| compound | space group | functional | remark | result |
|---|---|---|---|---|
| Be8Hf9Te8 | C2 | ML-r2SCAN+rVV10 | - | formation energy per atom -0.54 eV/atom |
| Li2Cd3SiTe3S3 (011) surface | P1 | ML-r2SCAN meta-GGA | - | surface energy γ 0.31 J/m^2 |
| a-Al0.5Ti0.5O1.5N0.17/GaN heterojunction | - | ML-r2SCAN with hybrid band edges | a learned potential made the glass; this method failed a lab check | conduction band offset (Al0.5Ti0.5O1.5N0.17 relative to GaN) 1.03 eV |
| ZnCdSe (37.5% Zn)/InSb heterojunction grown on InP(110) | - | ML-HSE06 + spin-orbit coupling | this method failed a lab check | valence-band offset (Zn0.375Cd0.625Se minus InSb) -2.01 eV |
| RbSnPO4 (100) surface | P21/m | an ML model of the study of adsorption in HSE06+D4 (starting from r2SCAN's structures) | - | ΔE_F* (HSE06+D4) 1.12 eV |
| SiGe (90.625% Ge)/In0.25Al0.625Ga0.125As heterojunction grown on GaAs(110) | - | ML-HSE06 + spin-orbit coupling | this method failed a lab check | valence-band offset (Si0.09375Ge0.90625 minus In0.25Al0.625Ga0.125As) 0.78 eV |
| thallium in molybdenum at 900 K | - | ML-r2SCAN meta-GGA | - | grain-boundary segregation free energy ΔG_seg -1.31 eV |
| Ge/Si0.21875Ge0.65625Sn0.125 heterojunction grown on InP(001) | - | ML-HSE06 + spin-orbit coupling | this method failed a lab check | valence-band offset (Ge minus Si0.21875Ge0.65625Sn0.125) 0.12 eV |
| Be16Al4Si2Tc6RuRh3 | Pm | ML-r2SCAN meta-GGA | - | formation energy per atom -0.44 eV/atom |
| Pt3Sn(111)/single-layer Bi2Te3 junction | - | ML-r2SCAN+rVV10 with HSE06 band edges | this method failed a lab check | φBn -0.49 eV |
| LaB6 on Si(111), with segregated As | - | ML-r2SCAN with HSE06 band edges | this method failed a lab check | φBn 0.38 eV |
| CoRuAs6 (001) surface | C2/m | ML-r2SCAN meta-GGA | - | DFT-r2SCAN adsorption energy of atomic chlorine -0.74 eV |